Estimated by a model fitted to DFT

ML-predicted HSE06 predicts that a complex of Re substituting for Hf and a Cr_i interstitial in polar orthorhombic HfO2 (remark: shallow levels aren't counted) has a ε(-1/-2) referenced to the valence band edge of 4.87 eV.